Machine-learning estimates:

Within ML-r2SCAN+rVV10 with HSE06 band edges, a CoAl(110) coating on CeO$_{2}$(111) is found to have an electron barrier height of 0.7 eV. Pb(001) on YF3(111) (β-YF3 structure) was studied in ML-r2SCAN+rVV10 with HSE06 band edges, where its electron barrier height equals 4.0 eV. a Na(110) coating on SnO$_{2}$(100) was studied in ML-r2SCAN+rVV10 with HSE06 band edges, where its electron barrier height equals -0.7 eV. Within ML-r2SCAN+rVV10 with HSE06 band edges, CuZn(110) on SrMoO4(112) (scheelite structure) is found to have an electron barrier height of 1.1 eV.